These calculated values have been blurred a little, so none is exact

We ran approximate HSE06 on As on Ga's site next to Cu on Ga's site in zinc-blende GaAs (F-43m) and found that its pairing energy for (As_Ga-Cu_Ga)^- formed from As_Ga^+ + Cu_Ga^2- (positive means attraction) is 0.94 eV. We ran approximate HSE06 on Zr at the Hf position in m-hafnium oxide and found that its (0/−) thermodynamic transition level below the conduction band edge is 0.14 eV. We ran approximate HSE06 on Ge on Si's site next to interstitial C in diamond cubic Si (Fd-3m) and found that its (+/0) thermodynamic transition level above the valence band edge is 0.84 eV. We ran approximate r²SCAN on Ge_i diffusion in gallium nitride (GaN) (q=+4) (remark: In r2SCAN a form with the displaced host atom further from the guest, or the host further rearranged, lies up to 0.5 eV below the lowest compact form) and found that its migration energy in the (0 0 1) plane is 1.95 eV. We ran approximate HSE06 on Ga at the Al position complexed with Mg at the Al position in aluminum nitride (AlN) and found that its pairing energy for neutral pair from neutral constituents (positive means attraction) is 0.3 eV. We ran approximate HSE06 on B at the C position complexed with Be at the Si position in 4H-silicon carbide (remark: B_C–Be_Si(+3) can rearrange into a lower defect; B_C–Be_Si can rearrange into a lower defect) and found that its pairing energy for Fermi energy at the valence band edge (positive means attraction) is 3 eV.